Estimates for ideal, clean interfaces

With ML-estimated r2SCAN+rVV10, we obtain for hexagonal La(0001) grown on orthorhombic SrCaSi(001) (remark: this method failed a lab check: work of separation) a work of separation W$_{sep}$ of 1.28 J/m².

With ML-estimated r2SCAN+rVV10, we obtain for Be(0001) on top of TiSi(210) (remark: this method has passed no lab check, and failed one on pairs that react) a work of separation W$_{sep}$ of 2.66 J/m².

With ML-estimated r2SCAN+rVV10, we obtain for Fm-3m HfB12(110) on Fd-3m Bi2Sn2O7(110) (remark: this method failed a lab check: work of separation) a work of separation W$_{sep}$ of 2.33 J/m².

Calculations on hexagonal Nb$_{2}$AlC(0001) grown on tetragonal Cu$_{2}$CdSiTe$_{4}$(103) with ML-estimated r2SCAN+rVV10 (remark: this method failed a lab check: work of separation) yield a work of separation W$_{sep}$ of 2.97 J/m².

Calculations on FeB-type ZrGe(010) grown on antiperovskite K$_{3}$OI(100) with ML-estimated r2SCAN+rVV10 (remark: this method failed a lab check: work of separation) yield a work of separation W$_{sep}$ of 1.85 J/m².

Calculations on fcc Pd(110) grown on cubic Si(110) with ML-estimated r2SCAN+rVV10 (remark: this method failed a lab check: work of separation) yield a work of separation W$_{sep}$ of 4.8 J/m².

With ML-estimated r2SCAN+rVV10, we obtain for Pm-3m ScAl3(110) on R-3 CaSnO3(10-14) (remark: this method failed a lab check: work of separation) a work of separation W$_{sep}$ of 2.4 J/m².

With ML-estimated r2SCAN+rVV10, we obtain for orthorhombic Ru$_{5}$Si$_{3}$(110) grown on tetragonal CdGeAs$_{2}$(110) (remark: this method failed a lab check: work of separation) a work of separation W$_{sep}$ of 2.63 J/m².

Calculations on cubic V$_{3}$Ge(100) grown on orthorhombic GeAsSe(001) with ML-estimated r2SCAN+rVV10 (remark: this method failed a lab check: work of separation) yield a work of separation W$_{sep}$ of 2.44 J/m².

Calculations on tetragonal Nb$_{4}$N$_{5}$(001) grown on cubic TiC(100) with ML-estimated r2SCAN+rVV10 yield a work of separation W$_{sep}$ of 2.15 J/m².

Calculations on hexagonal Ti(0001) grown on hexagonal Be(0001) with ML-estimated r2SCAN+rVV10 yield a work of separation W$_{sep}$ of 4.09 J/m².

With ML-estimated r2SCAN+rVV10, we obtain for fcc Co(111) grown on cubic Pd$_{13}$Te$_{3}$(111) a work of separation W$_{sep}$ of 2.91 J/m².